Surrogate-model predictions for materials that may not exist (not first-principles results).

Co5SiIr6Rh8 in P213; ML-r²SCAN; electron-phonon resistivity at 300 K: 53 uOhm cm